Please note that all values here are machine-learned estimates of the indicated method's results, not actual calculations or measurements. Some random noise has been added.

The predicted binding energy (drop in energy from two distant neutral defects to one neutral pair) for SiGe with one Be atom in place of a host Ge atom sitting right next to Pt on the Ge sublattice, using surrogate HSE06, is about 0.2 eV.
At the surrogate HSE06 level, the total binding energy (neutral cluster relative to all its separate neutral parts, positive if bound) for the dopant-decorated vacancy As2BV in Ge is 3.2 eV.
In the surrogate HSE06 description of the nearest-neighbour configuration of W substituting for Si and a substitutional Cl atom in Si (Fd-3m) (remark: all defects neutral), the defect-pair binding energy is about 2.26 eV.
We consider the S_i defect and the Ti_i defect on neighbouring sites in Si, for which the surrogate HSE06 pair dissociation energy (energy needed to split the neutral pair into isolated neutral defects) is 0.9 eV.
The surrogate HSE06 functional places the neutral-state binding energy for the 1NN complex of substitutional Sn on the Ge site with interstitial C in SiGe at 0.2 eV.
Turning to N occupying one Si site with one S atom in an interstitial position as its nearest neighbour in Si (Fd-3m), the surrogate HSE06 neutral-state binding energy amounts to 2.5 eV.
Surrogate HSE06 predicts the neutral-pair binding energy for the nearest-neighbour configuration of one H atom in an interstitial position and Hf occupying one Ge site in Ge to be 1.4 eV.
For an extra Cr atom between lattice sites directly beside vanadium at an interstitial site in germanium, the surrogate HSE06 binding energy (drop in energy from two distant neutral defects to one neutral pair) is 2.4 eV.
For Si containing S at an interstitial site attached to a complex of one vacancy and three Ge on adjoining lattice sites (remark: all defects neutral), the incremental interstitial binding energy at the surrogate HSE06 level of theory is about 5.0 eV.
Next is the nearest-neighbour configuration of Nb at an interstitial site and Mo occupying one Si site in Si (Fd-3m), where surrogate HSE06 puts the pair stabilization energy (energy saved by combining two neutral defects into a neutral complex) at 2.5 eV.
Within surrogate HSE06, the pair dissociation energy (energy needed to split the neutral pair into isolated neutral defects) for a complex of an interstitial W atom and a single Zr atom replacing Si at nearest-neighbour separation in SiGe (F-43m) comes to 1.0 eV.
Property: binding energy of the added interstitial; system: interstitial B bound to a vacancy decorated with three B on adjacent substitutional sites in Ge (Fd-3m) (remark: all defects neutral); surrogate HSE06 value: 4.60 eV.
Density functional theory with surrogate HSE06 puts the binding energy (separated minus paired, all defects neutral) for a single Y atom replacing Si with the Zn interstitial as its nearest neighbour in silicon at 2.5 eV.
